Machine-learning estimates, not calculations

At the estimated r2SCAN+rVV10 level, tetragonal YSi$_2$(001) grown on rhombohedral LaCuO$_2$(01$\bar{1}$2) (remark: this method failed a lab check: work of separation) shows an interfacial work of separation of 1.18 J/m2.